ML estimates for possibly hypothetical materials (not calculations).

crystal; space group; system; functional; remark; result
Si0.1875Ge0.8125–Si0.875Ge0.125 heterointerface, strained to Si0.5Ge0.5 (001); -; -; ML-HSE06 + spin-orbit coupling; this method failed a lab check; barrier height for holes going from the first layer to the second layer 0.53 eV
(100) ZnMg2S3 surface; C2, No. 5; -; ML-r2SCAN meta-GGA; -; surface energy γ 0.60 J/m2
(001) Mn3SnO7 surface; P-1, No. 2; -; ML-RPBE; -; E_ads(H) from RPBE -0.82 eV
(11-24) Zn3Be surface; P63/mmc, No. 194; -; ML-r2SCAN meta-GGA; -; work function φ 4.42 eV
PbTiO3–La0.5Bi0.5Al0.25Sc0.75O3 heterointerface, strained to SrSnO3 (001); -; -; an ML model of a dielectric-dependent hybrid + spin-orbit coupling; this method failed a lab check; barrier height for holes going from the first layer to the second layer 0.43 eV
Ca5SrSi6Se15S3; P1, No. 1; at 300 kelvin; ML-r2SCAN+rVV10; -; κL (isotopically pure) 0.47 W/(m·K)
SnNiRb2Te4; P-1, No. 2; -; ML-r2SCAN+rVV10; -; directionally averaged lattice thermal conductivity κl at 300 K for a monoisotopic composition (Peierls–Boltzmann equation, r2SCAN) 0.44 W/(m·K)
In0.375Ga0.625As0.375Sb0.625/InP on InP(001); -; -; ML-HSE06 + spin-orbit coupling; this method failed a lab check; barrier height for electrons going from the first layer to the second layer -0.08 eV
a-SiO2/a-HfO2 interface with Dy–Li oxide interlayer (cation ratio 50:50, total cation dose 3.6×10¹⁴ cm⁻²); -; -; ML-r2SCAN meta-GGA; "a learned potential made the glass; this method failed a lab check; the HfO2 is largely crystalline"; change in threshold voltage -0.677 V
Ca5AsPt3N4; P4mm, No. 99; -; ML-DFT (PBEsol); -; heat of formation -0.86 eV/atom
(100) Cs5GeBiAs2 surface; P21/m, No. 11; -; ML-r2SCAN meta-GGA; -; ionization energy 1.74 eV
(100) SnHAsO4 surface; P21/c, No. 14; -; ML-r2SCAN+rVV10; -; surface energy γ 0.25 J/m2